Estimates, from a fitted model

# ML-estimated lattice constant c [Å]; ML-estimated thermal conductivity κ [W m⁻¹ K⁻¹]
tetragonal Sr₅In₄As₅ (P4nc, tetragonal): 9.12, 1.33
BaLi2Cd2Ge2 (R-3m): 19.85, 4.13
tetragonal Lu₀.₅₈Ho₀.₄₂VO₄ (I4₁/amd, tetragonal): 6.41, 6.8
tetragonal SrGd₂Mg₂O₄.₉Sb₂.₁ (P4₂/mnm, tetragonal): 14.57, 1.77
tetragonal YSb₂Pd₂ (I4/mmm, tetragonal): 11.44, 18.1
GdCo4B4 (I41/acd): 8.38, 17.8
hexagonal Mg₀.₉₈Fe₀.₀₂B₂ (P6/mmm, hexagonal): 3.426, 94
tetragonal Zn₁₀PdB₈Rh₁₈ (P4/mbm, tetragonal): 3.335, 36.9
tetragonal BaO₁.₉₇S₀.₀₃ (I4/mmm, tetragonal): 8.04, 1.82
hexagonal Zr₂SiSn (P6₃/mmc, hexagonal): 11.90, 24.1
hexagonal Sc₂Cu₃Si (P6₃/mmc, hexagonal): 6.79, 24.9
tetragonal LaPtIn₅ (P4/mmm, tetragonal): 7.98, 37.5
Tl6SeBr4 (P4/mnc): 8.57, 0.320
ErGe2Tc2 (I4/mmm): 10.23, 11.9
tetragonal SmNbPO (P4/nmm, tetragonal): 12.35, 8.2
hexagonal LiTi₃B (P6̄2m, hexagonal): 6.21, 12.1